Compound  Space group  Functional  Remark  Result
β-gallia-type Ga2O3(100)/In(101) interface  -  ML-r²SCAN+rVV10  this method failed a lab check  work of adhesion (lesser of the work of separation and twice the metal surface energy) 0.482 J/m²
HfScTa10TiSn2  #189  ML-r²SCAN  -  ε2 at 0.5 eV excluding the intraband (Drude) term 92
Ca2Ta15GaSi12  #81  ML-r²SCAN  -  reflectance dip wavelength 512 nm
Ga2VBr8  C2/c  ML-r²SCAN+U+rVV10 shifted to the HSE06 gap  -  estimated E_onset − Eg 0.478 eV
Al2GeSb2  #4  ML-r²SCAN+rVV10  -  crystal binding energy relative to isolated atoms 3.56 eV per atom
LaMg4Si  Cmmm  ML-r²SCAN  -  minimum plasma energy ħω_p 2.82 eV
MnZrO4  #13  ML-r²SCAN  -  saturation magnetic polarisation Js 0.002 T
Mg2RhAl4Zn2  #139  ML-r²SCAN  -  imaginary part of the dielectric function at 633 nm 29.0
SrP3  Pm-3m  ML-r²SCAN  -  vibrational free energy F_vib at T = 1000 K -360 meV/atom
strontium hexafluorophosphate  #115  ML-r²SCAN+rVV10  -  hole effective mass along the c axis 10.5 m₀
RhHg2Ga  P4/mmm  ML-r²SCAN  -  imaginary part of the dielectric function at 633 nm 13.6
TiMgPd4  #123  ML-r²SCAN  -  C12 131 GPa
Pt2Ir5TeB2  #127  ML-r²SCAN  -  DOS at EF 0.483 per eV per atom
Sr4VAg3  Pmm2  ML-r²SCAN  -  ε2 at 2 eV excluding the intraband (Drude) term 10.4
Ca2Co2O5  Pbcm  ML-r²SCAN+U  -  vibrational free energy F_vib at T = 200 K 50.7 meV/atom
La2NbPt4Ge3  P-4m2  ML-r²SCAN  -  imaginary part of the dielectric function at 633 nm 16.3
La6CoGa2Pd  #146  ML-r²SCAN  -  650 nm reflectance 57.4 %
AuPSe  #14  ML-HSE  -  estimated smallest direct gap including spin–orbit coupling (SOC) 1.13 eV
Y2Te4O11  #15  ML-r²SCAN  -  Young's modulus 101 GPa
Li6GaN3  #2  ML-r²SCAN  -  net magnetic moment μ 0.000 μB per atom
Bi2MgPtO6  #14  ML-r²SCAN  -  energy separation between the two highest valence bands 0.006 eV
NiPd3Ga3  #164  ML-r²SCAN  -  density of states at the Fermi level 0.416 per eV per atom
ZnInP4  #14  ML-r²SCAN shifted to the HSE06 gap  -  photovoltaic efficiency limit of a 0.5 μm film from direct optical transitions 20.6 %
K4Rb3MgBr9  P21/c  ML-HSE  -  reflectivity below the band gap 0.0519